Machine-learning estimates, not calculations

Formula & Functional & Remark & Ideal work of separation [J m-2] \\
\hline
calcium(100)/monoclinic hafnium oxide (111) junction & ML-estimated r²SCAN+rVV10 & this method failed a lab check: work of separation & 1.13 \\